Machine-learning estimates, not calculations

crystal & symmetry & system & theory & remark & result \\
\hline
monoclinic HZO & Pc & nearest-neighbor Ba(Hf)–H(i) pair, alloy with ordered site occupancy & surrogate HSE & shallow levels aren't counted & transition level above valence band (+2/+1) 0.63 eV \\
aluminum arsenide & - & nearest-neighbor Ca(Al)–N(As) pair & ML-predicted HSE & - & binding energy (positive if they attract) (Ca_Al(-1) + N_As(0) → Ca_Al–N_As(-1)) 0.85 eV \\
gallium antimonide & - & Sn hopping between interstitial positions, q=+2 & ML-estimated HSE & - & migration barrier 1.19 eV \\
zinc-blende GaP & F-43m & La on Ga's site next to interstitial Be & ML-predicted HSE & - & binding energy (positive if they attract) (Fermi level at the valence band's top) 0.4 eV \\
cubic calcium fluoride & Fm-3m & nearest-neighbor Cd(Ca)–O(F) pair & ML-predicted HSE & shallow levels aren't counted & transition level above valence band (-1/-3) 9.06 eV \\
A-lanthana & - & nearest-neighbor C(O)–Be(i) pair & ML-HSE & shallow levels aren't counted & transition level above valence band (+6/+2) 2.53 eV \\
CuAu-I ordered InGaAs2 & - & nearest-neighbor La(Ga)–V(In) pair, alloy with ordered site occupancy & ML-predicted HSE & - & binding energy (positive if they attract) (La_Ga(0) + v_In(0) → La_Ga–v_In(0)) 0.73 eV \\
2H-tungsten diselenide & - & nearest-neighbor Ta(W)–Zn(W) pair & ML-HSE & shallow levels aren't counted & transition level above valence band (-1/-2) 0.84 eV \\
cuprite (copper(I) oxide) & - & nearest-neighbor Ga(Cu)–In(Cu) pair & estimated HSE & shallow levels aren't counted & transition level above valence band (+1/0) 1.31 eV \\
low quartz (silica) & - & nearest-neighbor H(i)–Li(i) pair & ML-HSE & - & binding energy (positive if they attract) (H_i(+1) + Li_i(+1) → H_i–Li_i(+2)) -1.15 eV \\
hafnon (hafnium silicate) & - & nearest-neighbor Fe(Hf)–Fe(Hf) pair & ML-predicted HSE & shallow levels aren't counted & transition level above valence band (-3/-4) 4.99 eV \\
aluminum nitride & - & nearest-neighbor B(Al)–Na(i) pair & ML-estimated HSE & - & binding energy (positive if they attract) (Fermi level at the conduction band's bottom) 1.16 eV \\